Estimated by a model fitted to DFT

ML-predicted r2SCAN+rVV10 predicts that a TaS<sub>2</sub>(0001)/GaPO<sub>4</sub>(10-10) junction (remark: this method failed a lab check: work of separation) has a W<sub>sep</sub> of 0.14 J m-2.
ML-predicted r2SCAN+rVV10 predicts that a TbMg(110)/CsICl<sub>2</sub>(01-12) junction (remark: this method failed a lab check: work of separation) has a W<sub>sep</sub> of 2.26 J m-2.
ML-predicted r2SCAN+rVV10 predicts that a Pd<sub>3</sub>Te<sub>2</sub>(010)/SrSn(010) junction has a W<sub>sep</sub> of 1.57 J m-2.
ML-predicted r2SCAN+rVV10 predicts that a BaF<sub>2</sub>(110)/HgI<sub>2</sub>(001) junction has a W<sub>sep</sub> of 0.19 J m-2.
ML-predicted r2SCAN+rVV10 predicts that Al(001) on MgB-ended MgB2(10−14) (aluminium diboride structure) (remark: this method has passed no lab check, and failed one on pairs that react) has a W<sub>sep</sub> of 1.97 J m-2.
ML-predicted r2SCAN+rVV10 gives an Y<sub>2</sub>C(0001)/Pt(111) junction a W<sub>sep</sub> of 4.7 J m-2.
ML-predicted r2SCAN+rVV10 gives a NbSe<sub>3</sub>(001)/LiI(110) junction (remark: this method failed a lab check: work of separation) a W<sub>sep</sub> of 0.28 J m-2.
ML-predicted r2SCAN+rVV10 predicts that P6/mmm YCo5(10-10) on I41/amd YSi2(103) has a W<sub>sep</sub> of 3.67 J m-2.
ML-predicted r2SCAN+rVV10 gives a BaMoO<sub>3</sub>(110)/VNi<sub>3</sub>(101) junction a W<sub>sep</sub> of 2.62 J m-2.
ML-predicted r2SCAN+rVV10 predicts that a Ti<sub>6</sub>O(10-10)/Li<sub>2</sub>ZrF<sub>6</sub>(10-10) junction (remark: this method failed a lab check: work of separation) has a W<sub>sep</sub> of 1.25 J m-2.
ML-predicted r2SCAN+rVV10 predicts that Al(111) on top of Mg-terminated aluminium diboride-type MgB<sub>2</sub>(0001) (remark: this method has passed no lab check, and failed one on pairs that react) has a W<sub>sep</sub> of 1.83 J m-2.
ML-predicted r2SCAN+rVV10 gives a NbRh<sub>3</sub>(100)/tetragonal YSi<sub>2</sub>(101) junction a W<sub>sep</sub> of 4.7 J m-2.